Machine-learning estimates, not calculations

Formula; Space group; System; Method; Remark; Result
wurtzite GaN; -; nearest-neighbor pair of Ta in place of one Ga atom and a C atom occupying a Ga site; surrogate HSE06; -; charge-neutral pair binding energy 1.12 eV
HfZrO4; Pc; Cu_Zr substitutional defect with Ga substituting for Zr as its nearest neighbour, an ordered alloy; ML-predicted HSE06; -; binding energy (positive if they attract) (Cu_Zr(0) + Ga_Zr(0) → Cu_Zr–Ga_Zr(0)) 0.98 eV
4H-SiC; -; P on C's site next to interstitial Na; ML-HSE06; shallow levels aren't counted; transition level above valence band (+2/0) 2.95 eV
α-quartz SiO2; -; Ba at a site normally held by Si immediately neighbouring the As-on-Si substitution; surrogate HSE06; -; fixed-charge binding energy (q = 0) 1.84 eV